Estimates, from a fitted model

For each compound: ML-estimated lattice parameter a [Angstrom]; ML-estimated linear thermal expansivity [ppm/°C]; ML-estimated melting temperature T_m [K]; ML-estimated volume per atom V₀ [Å³]
Sr(BeSb)2 (P-3m1, No. 164) is 4.234 12.3 1500 23
F2 (P6_3/mmc, No. 194) is 4.390 43.2 76 15.1
Au-Pd-In-Sn compound Au0.596Pd0.4In0.502Sn0.502 (P6_3/mmc, No. 194) is 4.690 15.7 870 20
lithium zinc lead fluoride (Li2Zn2PbF8) (R-3m, No. 166) is 4.603 19.6 950 11.7
sodium lithium chloride (Na0.7Li0.3Cl) (Fm-3m, No. 225) is 5.751 41.1 900 21
Mn3RuN0.52Sn0.48 (P2_13, No. 198) is 5.341 12.6 1500 13.1
Se3MnNi2 (Fd-3m, No. 227) is 6.41 12.8 1200 17.9
Mg2I2C2O5 (P-4, No. 81) is 7.47 17.6 880 20
GaP0.88As0.12 (F-43m, No. 216) is 5.820 5.3 1600 21
P63mc ErTeF is 4.125 13.1 1700 23
R-3 Nd6MoO12 is 10.21 9.6 2200 14.9
NdBi2O4F (P4/mmm, No. 123) is 3.895 12.9 1500 15.7
NdSnSbO6 (P312, No. 149) is 5.248 5.7 2000 13.7
Nd2Ca2Se2O3 (I4/mmm, No. 139) is 4.212 11.7 2000 19.8
Pm-3m Sr6Fe25S27 is 6.93 16.7 1500 17.7
tantalum vanadium indium carbide (TaVInC) (P-3m1, No. 164) is 3.094 8.8 2100 14.4
NaTi2MoH4O9 (P4_2/mcm, No. 132) is 7.43 15.9 910 11.3
Ti-In-Cu compound TiInCu (F-43m, No. 216) is 6.004 12.6 1300 17.6
lithium sodium chromium oxide (Li1.61Na0.39CrO4) (R-3, No. 148) is 8.04 21.5 950 12.6
KSb(VO4)2 (R-3, No. 148) is 5.811 16.6 1200 15.2
barium dysprosium platinum oxide (BaDy2PtO5) (P4/mbm, No. 127) is 6.80 9.9 2300 14.0
Tb-Co-Mg compound Tb2.09CoMg2.91 (F-43m, No. 216) is 9.78 15.3 980 23
Tb3Al9Si5Ru (P-62m, No. 189) is 6.46 12.7 1400 18.0
thulium aluminum carbide (TmAl3C3) (P6_3/mmc, No. 194) is 3.449 7.3 2300 12.3
Ta5Si3B (P6_3/mcm, No. 193) is 7.16 7.7 2700 14.5
I4/mmm Sr3TiFeO6.51Se0.25 is 4.181 11.7 1800 13.3
Pm-3m BaLaGeFeO6 is 5.145 9.1 1800 13.0
P5NiSn3 (P6_3/mcm, No. 193) is 8.85 11.9 890 19.4
magnesium gallium cobalt germanide (MgGaCo6Ge5) (P6/mmm, No. 191) is 5.008 12.1 1300 13.1
gadolinium hafnium silicide (GdHfSi) (P4/nmm, No. 129) is 4.117 8.8 2200 22
Sr3Zn3TeAs2O14 (P321, No. 150) is 8.39 10.4 1600 13.7
zinc gallium indium sulfide (Zn1.685Ga0.663In1.547S5) (P6_3mc, No. 186) is 3.915 9.0 1300 22